These calculated values have been blurred a little, so none is exact

| Formula | Space group | System | Functional | Remark | Result |
|---|---|---|---|---|---|
| zinc-blende InP | F-43m, #216 | migration of the Zr interstitial, +4 charge state | approximate HSE06 | - | migration barrier for 3D percolation 2.48 eV |
| zinc-blende BN | F-43m, #216 | migration of the K interstitial, +1 charge state | approximate r2SCAN | - | migration barrier for 3D percolation 1.56 eV |
| diamond-cubic Si | Fd-3m, #227 | migration of the Ar interstitial, neutral | approximate HSE06 | - | migration barrier for 3D percolation 1.38 eV |
| 4H-SiC | P6<sub>3</sub>mc, #186 | diffusion of the B<sub>Si</sub>-Va<sub>Si</sub> complex, neutral, unpaired electrons: 1 | approximate HSE06 | - | (0 0 1) in-plane migration barrier 7.29 eV |
| garnet Y<sub>3</sub>Al<sub>5</sub>O<sub>12</sub> | Ia-3d, #230 | migration of the Cu interstitial, +2 charge state, unpaired electrons: 1 | approximate r2SCAN | - | [1 -1 -1] migration barrier 0.26 eV |
| zinc-blende ZnTe | F-43m, #216 | migration of the Au interstitial, +1 charge state | approximate r2SCAN | The lowest form's or the saddle's largest moves, in the smaller cell and then in HSE06, add up to over 0.8 Å, so HSE06's value is less sure | migration barrier for 3D percolation 0.13 eV |
| zinc-blende GaSb | F-43m, #216 | migration of the He interstitial, neutral | approximate r2SCAN | - | migration barrier for 3D percolation 0.18 eV |
| MgO | Fm-3m | Be migration by the interstitial mechanism, rock-salt, charge +2 | approximate r2SCAN | - | migration barrier for 3D percolation 1.79 eV |
| monoclinic HfO<sub>2</sub> | P2<sub>1</sub>/c, #14 | migration of the C interstitial, -2 charge state | approximate HSE06 | - | (1 0 0) in-plane migration barrier 2.2 eV |
| zircon-type ZrSiO<sub>4</sub> | I4<sub>1</sub>/amd, #141 | migration of the B interstitial, -1 charge state | approximate r2SCAN | - | migration barrier for 3D percolation 1.37 eV |
| fluorite-type CaF<sub>2</sub> | Fm-3m, #225 | migration of the Al interstitial, +1 charge state | approximate HSE06 | - | migration barrier for 3D percolation 1.21 eV |